# Output of a DFT surrogate for known or invented materials (not simulated directly)

[ML-r2SCAN+rVV10] Rb2Ag2PuS4 [C2/m]: hole effective mass = 1.4 mₑ
[ML-r2SCAN] Ti5Ge3N(11-25) surface [#193]: E_vac − E_F = 4.0 eV
[ML-r2SCAN with hybrid band edges] a-Mg0.5Si0.5O0.91N0.39/GaN interface (remark: a learned potential made the glass; this method failed a lab check): conduction-band offset ΔE_c (Mg0.5Si0.5O0.91N0.39 minus GaN) = 2.3 eV
[ML-r2SCAN+rVV10 with HSE06 band edges] monolayer BiOBr on CoSi2(111) (remark: this method failed a lab check): Φ_Bn = 0.1 eV
[ML-HSE06] Zn2Cd2Te3Se [#5], Zn-site Al (remark: further charges may be stable): (0/+) level relative to the valence band maximum = 1.8 eV
[ML-r2SCAN] Sm2RuGe2(11-1) surface [#12]: E_vac − E_F = 2.8 eV
[ML-r2SCAN+rVV10] amorphous Ta61Bi16Ge15La8 oxide (remark: a learned potential made the glass): formation energy per atom = -2.7 eV/atom
[ML-r2SCAN+rVV10] InGa4S5 [#58]: predicted VBM–CBM gap = 2.0 eV